Properties predicted by machine learning for possibly hypothetical materials:

Calculations on BaLaAlTiO6 in P4/nmm with ML-r2SCAN meta-GGA yield a ΔE(VB1–VB2) of 0.000 eV.
Calculations on HfCO4 in P-1 with ML-r2SCAN+rVV10 yield a phonon free energy at 100 K of 99.7 meV atom⁻¹.
With ML-r2SCAN meta-GGA, we obtain for Ag5RuSc4 in P4/mmm an elastic constant C13 of 86 GPa.
With ML-r2SCAN+rVV10, we obtain for Ra2SbSe4 in P2_1/m a Young's modulus of elasticity of 32.6 GPa.